Surrogate-model predictions

According to ML-estimated r²SCAN+rVV10, P63/mmc PtSn(10-11) on R32 Ni3Se2(01-12) has a work of separation of 1.28 J/m².
According to ML-estimated r²SCAN+rVV10, a MgAu (110) [Pm-3m]/ZrSi2 (010) [Cmcm] stack has a work of separation of 2.2 J/m².
At the ML-estimated r²SCAN+rVV10 level, a Nb (100) [Im-3m]/YB12 (100) [Fm-3m] stack shows a work of separation of 5.02 J/m².
At the ML-estimated r²SCAN+rVV10 level, P4/mbm Nb3Si2(110) on I41md NbP(101) shows a work of separation of 4.24 J/m².
At the ML-estimated r²SCAN+rVV10 level, a NiGe (101) [Pnma]/Ca4P2O (101) [I4/mmm] stack (remark: this method failed a lab check: work of separation) shows a work of separation of 1.55 J/m².
According to ML-estimated r²SCAN+rVV10, a Ni3Sn4 (001) [C2/m]/TeO2 (100) [P41212] stack (remark: this method failed a lab check: work of separation) has a work of separation of 0.59 J/m².
According to ML-estimated r²SCAN+rVV10, a RuO2 (110) [P42/mnm]/Pd (111) [Fm-3m] stack has a work of separation of 1.83 J/m².
At the ML-estimated r²SCAN+rVV10 level, a FeCo (110) [Pm-3m]/GdNbO4 (110) [C2/c] stack (remark: this method failed a lab check: work of separation) shows a work of separation of 1.24 J/m².
At the ML-estimated r²SCAN+rVV10 level, a SrSn (001) [Cmcm]/LiC (112) [Immm] stack (remark: this method failed a lab check: work of separation) shows a work of separation of 0.67 J/m².
At the ML-estimated r²SCAN+rVV10 level, Pm-3m TmIn3(100) on I4/mcm V5Si3(100) shows a work of separation of 3.35 J/m².
At the ML-estimated r²SCAN+rVV10 level, P6/mmm VB2(10-11) on P63/mmc WB2(0001) shows a work of separation of 5.25 J/m².
According to ML-estimated r²SCAN+rVV10, a CaAg (010) [Cmcm]/RbN3 (100) [I4/mcm] stack (remark: this method failed a lab check: work of separation) has a work of separation of 0.75 J/m².
According to ML-estimated r²SCAN+rVV10, a Ba3Nb2O8 (0001) [R-3m]/TiS2 (0001) [P-3m1] stack has a work of separation of 0.36 J/m².
According to ML-estimated r²SCAN+rVV10, a Pt3Sn (111)/rutile-type SnO2 (100) stack (remark: this method failed a lab check: a work of adhesion's change between two substrates) has a work of separation of 1.26 J/m².
At the ML-estimated r²SCAN+rVV10 level, P63/mmc AuSn(10-11) on P63mc BeO(11-20) (remark: this method failed a lab check: work of separation) shows a work of separation of 0.48 J/m².
According to ML-estimated r²SCAN+rVV10, a Mo5Ge3 (100) [I4/mcm]/Li (100) [Im-3m] stack has a work of separation of 2.08 J/m².
According to ML-estimated r²SCAN+rVV10, P63/mmc Zr3Al3C5(0001) on P-3m1 CaMg2Sb2(0001) (remark: this method failed a lab check: work of separation) has a work of separation of 1.06 J/m².
According to ML-estimated r²SCAN+rVV10, a Li (110)/HfO2 (210) (polar orthorhombic hafnia type) stack (remark: this method failed a lab check: a work of adhesion's change between two substrates) has a work of separation of 1.55 J/m².
According to ML-estimated r²SCAN+rVV10, a MgTi2O5 (001) [Cmcm]/Li2CN2 (101) [I4/mmm] stack has a work of separation of 1.44 J/m².
According to ML-estimated r²SCAN+rVV10, a MgAu (100) [Pm-3m]/Ti5Te4 (110) [I4/m] stack has a work of separation of 1.05 J/m².
At the ML-estimated r²SCAN+rVV10 level, a CuZn (110)/Sn-terminated orthorhombic perovskite-type SrSnO3 (010) stack (remark: this method failed a lab check: a work of adhesion's change between two substrates) shows a work of separation of 1.56 J/m².
According to ML-estimated r²SCAN+rVV10, a Mo2GaC (10-10) [P63/mmc]/NiAl (110) [Pm-3m] stack has a work of separation of 2.14 J/m².
According to ML-estimated r²SCAN+rVV10, an YPo (100) [Fm-3m]/Cu (100) [Fm-3m] stack has a work of separation of 1.62 J/m².
According to ML-estimated r²SCAN+rVV10, a MgTe (10-10) [P63mc]/BaSiO3 (001) [P212121] stack has a work of separation of 0.63 J/m².
According to ML-estimated r²SCAN+rVV10, a Si3N4 (10-10) [P63/m]/RuGa2 (111) [Fddd] stack has a work of separation of 2.18 J/m².
According to ML-estimated r²SCAN+rVV10, a RuO2 (100) [P42/mnm]/Ge (100) [Fd-3m] stack (remark: this method failed a lab check: work of separation) has a work of separation of 1.95 J/m².
At the ML-estimated r²SCAN+rVV10 level, a MgTe (10-10) [P63mc]/Mg2PN3 (100) [Cmc21] stack shows a work of separation of 0.61 J/m².
According to ML-estimated r²SCAN+rVV10, Fm-3m Pd(111) on P42/nmc HfO2(101) (remark: this method failed a lab check: work of separation) has a work of separation of 1.4 J/m².
According to ML-estimated r²SCAN+rVV10, a Pb (100) [Fm-3m]/Cu2HgSiTe4 (103) [I-42m] stack (remark: this method failed a lab check: work of separation) has a work of separation of 0.64 J/m².
At the ML-estimated r²SCAN+rVV10 level, P-6m2 MoC(10-10) on F-43m ThNiSn(110) (remark: this method failed a lab check: work of separation) shows a work of separation of 3.33 J/m².
At the ML-estimated r²SCAN+rVV10 level, Fm-3m VH2(110) on C2/m Al2O3(100) (remark: this method failed a lab check: work of separation) shows a work of separation of 1.21 J/m².
According to ML-estimated r²SCAN+rVV10, P-6m2 WC(11-20) on Pnnm Pd2B(101) has a work of separation of 4.28 J/m².